# Surrogate-model predictions (not first-principles results)

Crystal	Symmetry	Theory	me* in the ab plane [m_0]
Ag₃CsS₂	P3̄m1	ML-r²SCAN+rVV10	0.4
ordered RaTe₀.₅Se₀.₅	R3̄m	ML-r²SCAN+rVV10	0.4
GdK₃P₂	P3̄m1	ML-r2SCAN	0.7
B₂CdO₆Pb	R3̄	ML-r2SCAN	0.5
CdO₆PtTe	P3̄1c	ML-r2SCAN	0.4
BaCaCu2O4	I4/mmm	ML-r2SCAN	0.5
Ag₃Rb₃Sb₂	R3̄m	ML-r²SCAN+rVV10	0.28
BaBeOTe	P6₃mc	ML-r²SCAN+rVV10	0.4
MgO₄SiTi	P4₁22	ML-r²SCAN+U	3
LaSbS3	R3m	ML-r²SCAN+rVV10	0.6
AlIn₃K₆O₁₂Sc₂	P3̄m1	ML-r2SCAN	0.4
B₂BaF₂O₆Zn₃	P3̄	ML-r2SCAN	0.4